Estimates from a network trained on simulations for real and hypothetical materials (not simulated directly).

ML-r²SCAN predicts that Lu₃Si₅/6H-SiC(0001) has an interface energy of 1.3 J/m².

ML-r2SCAN+rVV10 with HSE06 band edges gives the iridium(110)–zirconium diselenide monolayer interface (remark: this method failed a lab check) an electron barrier of 0.5 eV.

ML-r2SCAN with HSE06 band edges gives the Ti self-interstitial (Tiᵢ) in Ti₂O₃(SO₄) (C2, no. 5) (remark: further charges may be stable) a transition level above valence band (+1/0) of 3.9 eV.

ML-r²SCAN gives Tb₂AlCu₃Ni₁₇ (R3m, no. 160) a shear modulus of 78 GPa.